This document contains no calculations or measurements, only machine-learned estimates of what each named method would give. Some random noise has been added.

Entry for the P-Fe pair (P<sub>As</sub>–Fe<sub>i</sub>) in zinc-blende BAs: surrogate HSE06 hybrid DFT E<sub>b</sub> for neutral defects (isolated defects minus complex) = 1.2 eV.
Here the pairing energy for neutral defects (positive means attraction) for the Ba–Bi complex (Ba_W–Bi_Se) in 2H-WSe2 (P63/mmc) is given by surrogate HSE06 hybrid DFT as about 0.13 eV.
Modelling interstitial Mo next to interstitial W in β-Ga2O3 (C2/m) with surrogate HSE06 hybrid DFT, one finds that the pairing energy (neutral pair from neutral constituents, positive means attraction) is 0.57 eV.
At the surrogate HSE06 hybrid DFT level, the binding energy (positive if they attract) (between neutral defects) for an interstitial vanadium atom adjacent to an interstitial chromium atom in ZnO is 2.1 eV.
Within the surrogate HSE06 hybrid DFT approximation, the association energy for neutral defects (energy released on pairing) for a defect pair of Li at an interstitial site and a S-on-O substitution (Li(i)–S(O)) in alpha-quartz SiO2 (P3221, No. 154) takes the value about -0.34 eV.
With exchange and correlation described by surrogate HSE06 hybrid DFT, the binding energy (energy released when two neutral defects form a neutral pair) for a defect pair in monolayer WS₂ with one W atom adsorbed on the sheet next to an added Co atom on top of the layer is about 2.3 eV.
This section concerns the S–H complex (S_O–H_i) in monoclinic HfO2, whose binding energy (positive if they attract) (between neutral defects) in surrogate HSE06 hybrid DFT is 0.39 eV.
Modelling the complex formed by a substitutional Ga impurity at the Ti site and an interstitial Na atom (Ga_Ti–Naᵢ) in anatase (TiO₂) with surrogate HSE06 hybrid DFT, one finds that the binding energy (energy released on pairing) for neutral pair from neutral constituents is 3.35 eV.
The entry for a substitutional tin impurity at the tungsten site complexed with titanium in an interstitial position in 2H-tungsten(IV) selenide (No. 194) records the surrogate HSE06 hybrid DFT complex binding energy (isolated defects minus complex) for neutral defects as 2.30 eV.
We consider the Cr(Zn)-Hf(i) associate in cubic ZnTe, for which the surrogate HSE06 hybrid DFT binding energy E_b (neutral pair from neutral constituents, energy released on pairing) is about 1.6 eV.
For the B–Ni complex (B_{Ga}–Ni_{In}) in CuAu-I ordered In₀.₅Ga₀.₅As (P4̄m2, ordered mixed crystal), the surrogate HSE06 hybrid DFT pairing energy (neutral pair from neutral constituents, > 0 is attractive) is about 0.0 eV.
Evaluating the pairing energy for neutral pair from neutral constituents (energy released on pairing) for a complex of the ruthenium interstitial and nitrogen incorporated on the arsenic sublattice in zinc-blende AlAs (F-43m) with surrogate HSE06 hybrid DFT gives about 1.1 eV.
The value we adopt for the surrogate HSE06 hybrid DFT binding energy for neutral pair from neutral constituents (positive if bound) of a Te–Ag defect pair (Te_O–Agᵢ) in A-lanthanum oxide is 0.1 eV.
